Properties predicted by machine learning for known or invented materials (not first-principles results):

Formula & Space group & Theory & ρ × λ (worst axis) [×10⁻¹⁶ Ω m²] \\
\hline
BaLa2Zn5 & No. 194 & ML-r2SCAN meta-GGA & 33 \\
VFe3CuIr5 & No. 12 & ML-r2SCAN meta-GGA & 23 \\
Pr3Bi4Pd19Pt3 & No. 1 & ML-r2SCAN meta-GGA & 36 \\
Po3Rh3S & No. 12 & ML-r2SCAN meta-GGA & 59 \\
ZrMn4ZnCo2 & No. 187 & ML-r2SCAN meta-GGA & 40 \\
CaYPt14 & No. 123 & ML-r2SCAN meta-GGA & 11 \\
SrAu4Sn6 & No. 121 & ML-r2SCAN meta-GGA & 38 \\
Ba2MgAl3Mo4 & No. 115 & ML-r2SCAN meta-GGA & 53 \\
HfTaVTe2S2 & C2/m & ML-r2SCAN+rVV10 & 218 \\
SrCuIn5 & No. 8 & ML-r2SCAN meta-GGA & 19 \\
SrMg4AgZn2 & No. 166 & ML-r2SCAN meta-GGA & 30 \\
Mg2PtAl3 & No. 194 & ML-r2SCAN meta-GGA & 20 \\
MnTi5Bi & No. 123 & ML-r2SCAN meta-GGA & 36 \\
TiBiAsS & P-6m2 & ML-r2SCAN meta-GGA & 58 \\
Cu2PdF3 & No. 194 & ML-r2SCAN meta-GGA & 213 \\
NiPtAl6 & No. 123 & ML-r2SCAN meta-GGA & 14 \\
La3In7Co2 & No. 166 & ML-r2SCAN meta-GGA & 42 \\
Ga9Cu4Ir9Rh2 & No. 99 & ML-r2SCAN meta-GGA & 37 \\
Ti3Ni3PdSr4 & No. 6 & ML-r2SCAN meta-GGA & 82 \\
Pd6Au5In & Immm & ML-r2SCAN meta-GGA & 16 \\
Y8ZnCo16Ge12Au3 & No. 160 & ML-r2SCAN meta-GGA & 50 \\
LaMg2Ba2 & No. 139 & ML-r2SCAN meta-GGA & 61 \\
In3Al2 & No. 123 & ML-r2SCAN meta-GGA & 9 \\
Rb3KMg2F9 & No. 38 & ML-r2SCAN meta-GGA & 208 \\
CaRh6P4 & P-6m2 & ML-r2SCAN meta-GGA & 22 \\
Ba12Ag5Au & No. 44 & ML-r2SCAN+rVV10 & 61 \\
Cu2ZrSi & P63/mmc & ML-r2SCAN meta-GGA & 36 \\
V12Rh7 & No. 174 & ML-r2SCAN meta-GGA & 30 \\
Ba3Zn7 & No. 12 & ML-r2SCAN meta-GGA & 33 \\
Yb2Er4BiPd2Se9 & No. 47 & ML-r2SCAN+rVV10 & 237 \\
BaIr3Si & No. 99 & ML-r2SCAN meta-GGA & 50 \\
SmMgPt & No. 189 & ML-r2SCAN meta-GGA & 23 \\